Properties predicted by machine learning for possibly hypothetical materials:

K2Ag2PuS4(201) slab (space group #12) | ML-r²SCAN | adsorption energy E_ads of H at the r2SCAN level -0.02 eV
BaUO4(100) slab (space group #57) | ML-r²SCAN | adsorption energy E_ads of Cl at the r2SCAN level 0.03 eV
ZrBi (space group Fm-3m), (331) surface | ML-RPBE | RPBE-calculated adsorption energy E_ads for CH3 0.45 eV
ScIr5Si(130) slab (space group #63) | ML-RPBE | ΔE_O (RPBE) -0.51 eV
Ga2Fe3Co9Ni2(10-11) slab (space group #162) | an ML model of the study of adsorption in HSE06+D4 (starting from r2SCAN's structures) | adsorption energy ΔE_H calculated with HSE06+D4 -0.80 eV
Sc3AlO6(21-31) slab (space group #148) | an ML model of the study of adsorption in HSE06+D4 (starting from r2SCAN's structures) | adsorption energy ΔE_N calculated with HSE06+D4 1.53 eV
NbMn3Ni12(114) slab (space group #123) | ML-r²SCAN | adsorption energy E_ads of Cl at the r2SCAN level -1.99 eV
Sc2Ti6Cu3Sb (space group P42/mcm), (212) surface | an ML model of the study of adsorption in HSE06 (starting from r2SCAN's structures) | energy of hydrogen adsorption with the Heyd–Scuseria–Ernzerhof (HSE06) functional -1.27 eV
Cr3Cu(211) slab (space group #223) | ML-BEEF-vdW, on RPBE's structures | adsorption energy ΔE_N calculated with the BEEF-vdW functional -1.73 eV
La14Sc2AlCu3Ni2 (space group P-3m1), (01-12) surface | ML-RPBE | ΔE_H (RPBE) -0.79 eV
AlTa3N4(100) slab (space group #221) | ML-r²SCAN | adsorption energy E_ads of H at the r2SCAN level -0.63 eV
MgPd2Ga(100) slab (space group #123) | ML-BEEF-vdW, on RPBE's structures | CO adsorption energy (BEEF-vdW) -0.71 eV